Surrogate-model predictions

Crystal & Space group & System & Method & Neutral-state association energy [eV] \\
\hline
monoclinic HfO2 & P21/c & Ca on Hf's site next to I on O's site & surrogate HSE06 & 5.4 \\